Crystal; Symmetry; Functional; Shear modulus [GPa]
CeZnCu9Ni10; P-62m, #189; ML-DFT-r2SCAN; 62
Zr4Sc7TiIn4N4; I-4m2, #119; ML-DFT-r2SCAN; 77
Hf9Re4Cu; P63/mmc; ML-DFT-r2SCAN; 64
Hf7PuO16; Fm-3m, #225; ML-DFT-r2SCAN; 110